crystal & space group & functional & average electron effective mass [m_e] \\
\hline
BaSc2(SO3)4 & P3m1 & ML-DFT (r2SCAN) & 4.0 \\
CsRe(PO4)2 & P-3 & ML-DFT (r2SCAN) & 4.2 \\
CuCa(SeO3)2 & P21/c & ML-DFT (r2SCAN) & 26.0 \\
CsRa$_{2}$Nb$_{3}$O$_{10}$ & P4/mmm & ML-DFT (r2SCAN) & 0.44 \\
Zr$_{2}$Ir$_{2}$GeTe & P$\bar{4}$m2 & ML-DFT (r2SCAN) & 0.46 \\
NaV(PO$_{4}$)F & C2/c & ML-r²SCAN+U+rVV10 & 4.9 \\
NaSrAlN$_{2}$ & C2/m & ML-DFT (r2SCAN) & 0.32 \\
Ca$_{2}$LaAlTe$_{5}$ & Cmc2$_{1}$ & ML-r²SCAN+rVV10 & 0.46 \\
potassium cuprate(III) (KCuO$_{2}$) & Immm & ML-r²SCAN+U & 1.31 \\
In$_{3}$Te$_{4}$Br & Cc & ML-r²SCAN+rVV10 & 0.264 \\
Cu$_{2}$Ta$_{4}$O$_{11}$ & R$\bar{3}$c & ML-r²SCAN+U & 1.18 \\
Ga$_{2}$Ag$_{5}$B$_{3}$S$_{10}$ & Pnnm & ML-r²SCAN+rVV10 & 0.35 \\
lutetium titanate (Lu$_{2}$Ti$_{2}$O$_{7}$) & Fd$\bar{3}$m & ML-r²SCAN, without spin-orbit coupling & 1.24 \\
La$_{2}$CoTiO$_{6}$ & P2$_{1}$/c & ML-r²SCAN+U & 6.0 \\
MnCrCl$_{6}$ & C2 & ML-r²SCAN+U+rVV10 & 4.2 \\
Ag$_{2}$RhF$_{5}$ & Cmcm & ML-DFT (r2SCAN) & 0.90 \\